- BaCoRuAs2 in I-4m2: ML-r2SCAN interband contribution to ε_2 at 1.5 eV 19
- SrVZnAs2 in I-4m2: ML-r2SCAN max. atomic-sphere spin moment m_s 1.9 μB